| Crystal | Symmetry | Theory | Absorptive part of the interband relative permittivity at 0.75 eV |
|---|---|---|---|
| Ir₄LiMg₂Ru₂V₃ | P3̄m1, trigonal | ML-r2SCAN | 28.5 |
| Co5Ni5Te8Pt2 | Pm | ML-r2SCAN | 40.3 |
| AgTi₂V | P4/mmm, tetragonal | ML-r2SCAN | 44.6 |
| Ba2Rh3CuGa4 | P-4m2 | ML-r2SCAN | 51 |
| CoIn₂Sr₆ | C2/m, monoclinic | ML-r2SCAN | 36.4 |
| GaSi₂Ta₂ | C2/m, monoclinic | ML-r2SCAN | 33.3 |
| CSiThW₂ | Cmcm, orthorhombic | ML-r2SCAN | 39.9 |
| Pd₂Rh₃Sm | P6/mmm, hexagonal | ML-r2SCAN | 64 |
| HfIr₄Mg₅ | P4/mmm, tetragonal | ML-r2SCAN | 43.3 |
| AlBi₃Ca₄Mg₂Sr₁₂ | P4/m, tetragonal | ML-r2SCAN | 31.3 |
| VOs3Sn2 | C2/m | ML-r2SCAN | 29.5 |
| B₂InPTa₂Zn₁₀ | P4/mbm, tetragonal | ML-r2SCAN | 34.8 |
| Ga₁₂Mg₅Ni₅Pd₂ | Pmm2, orthorhombic | ML-r2SCAN | 60 |
| Dy2B4C | C2/m | ML-r2SCAN | 24.7 |
| Co21InB20 | Pm-3m | ML-r2SCAN | 37.0 |
| Ca₅IrTe₄ | I4/mmm, tetragonal | ML-r2SCAN+rVV10 | 2.88 |
| AlGaLa | P6₃/mmc, hexagonal | ML-r2SCAN | 11.6 |
| Ge₂IrTe₆W | I4/mcm, tetragonal | ML-r2SCAN+rVV10 | 16.3 |
| La2PtGa5 | Cmcm | ML-r2SCAN | 48.3 |
| C₂OS₃Y₆ | C2/m, monoclinic | ML-r2SCAN | 4.47 |
| Ba₃Ca₂Rh₅Sn₅ | P2₁3, cubic | ML-r2SCAN | 32.5 |
| Au₆Pt₆Sr | Pnnm, orthorhombic | ML-r2SCAN | 50.1 |
| Mg10Al7In2Pt | Cmm2 | ML-r2SCAN | 112 |
| C₂Mn₆Mo₃O | P4/n, tetragonal | ML-r2SCAN | 44.7 |